{"formula": "Cs₂Hg₃Te₄", "sg": "Ibam, #72", "xc": "ML-r2SCAN meta-GGA", "electronic permittivity by r2SCAN": 6.9}
{"formula": "KNa₇Ac₈Os₈O₄₈", "sg": "Amm2, #38", "xc": "ML-HSE06 hybrid DFT", "electronic permittivity": 4.1}
{"formula": "CaLuAgTe3", "sg": "Cmcm", "xc": "ML-r2SCAN meta-GGA", "electronic permittivity by r2SCAN": 9}
{"formula": "TiF₄", "sg": "C2/c, #15", "xc": "ML-r2SCAN+U+rVV10 and HSE06", "electronic permittivity": 2.3}